Pr6Nd4Sb5Cl10 (P-3m1, No. 164) | ML-r2SCAN+rVV10 | single-crystal elastic constant C44 19.6 GPa
WRu2Ir (Pmm2, No. 25) | ML-r2SCAN | single-crystal elastic constant C44 193.4 GPa
Ba4Y4Sb3Te2N (Cmmm, No. 65) | ML-r2SCAN+rVV10 | single-crystal elastic constant C44 21.5 GPa
CsMnF3 (cesium manganese fluoride) (Pm-3m, No. 221) | ML-r2SCAN+U | single-crystal elastic constant C44 35.6 GPa
SrCaTa4Si8O28 (P1) | ML-r2SCAN | single-crystal elastic constant C44 55.4 GPa
Sc9Cu6Si8Ru3 (I-4m2, No. 119) | ML-r2SCAN | single-crystal elastic constant C44 73.1 GPa
CaAu5As2 (Immm) | ML-r2SCAN | single-crystal elastic constant C44 11.9 GPa
SrFrZrS3 (P-6m2, No. 187) | ML-r2SCAN | single-crystal elastic constant C44 27.4 GPa
TiGe (P2_13, No. 198) | ML-r2SCAN | single-crystal elastic constant C44 57.1 GPa
Si2GeAs2P4S21 (Fddd, No. 70) | ML-r2SCAN+rVV10 | single-crystal elastic constant C44 7.6 GPa
SrZr(PO4)2 (C2/m) | ML-r2SCAN | single-crystal elastic constant C44 46.1 GPa
La10Zn7GaAg3Au2 (R3m, No. 160) | ML-r2SCAN | single-crystal elastic constant C44 20.9 GPa
ZnGa4As4S (Cm, No. 8) | ML-r2SCAN+rVV10 | single-crystal elastic constant C44 46.2 GPa
ZrCuGa3 (P2_1/m, No. 11) | ML-r2SCAN | single-crystal elastic constant C44 65.4 GPa
ordered TaGa0.5Al0.5 (Cmcm, No. 63) | ML-r2SCAN | single-crystal elastic constant C44 103.1 GPa
Sc2RhSi3 (P63/mmc) | ML-r2SCAN | single-crystal elastic constant C44 73.8 GPa